Surrogate-model predictions

{"formula": "BeO", "sg": "P63mc", "case": "Ru migration by the interstitial mechanism, wurtzite, charge +2", "xc": "ML-estimated HSE06", "migration barrier [eV]": 2.13}
{"formula": "InP", "sg": "F-43m", "case": "+4 state of W atom at an interstitial site, zinc-blende", "xc": "ML-estimated HSE06", "migration barrier [eV]": 2.04}
{"formula": "CdTe", "sg": "F-43m", "case": "vacancy-mediated carbon diffusion, zinc-blende, on Te's site, paired with a vacancy of Te, charge 0", "xc": "ML-estimated r2SCAN", "migration energy [eV]": 1.66}
{"formula": "TaN", "case": "Mo on N moving with a neighbouring V_N, WC-type", "xc": "ML-predicted r2SCAN", "migration energy [eV]": 4.81}
{"formula": "LiTaO3", "case": "Mn(i)(+2), rhombohedral", "xc": "surrogate r2SCAN", "long-range migration barrier [eV]": 1.44}
{"formula": "SiC", "sg": "F-43m", "case": "Si-site Cr with an adjacent Si vacancy carrying total charge +3, 3C", "xc": "estimated r2SCAN", "hopping barrier for long-range diffusion [eV]": 6}
{"formula": "β-Ga2O3", "case": "interstitial As atoms in the -1 charge state", "xc": "surrogate r2SCAN", "long-range migration barrier [eV]": 0.5}
{"formula": "NiSi2", "case": "C_Ni with a neighbouring V_Ni, fluorite-type", "xc": "surrogate r2SCAN", "diffusion barrier [eV]": 2.81}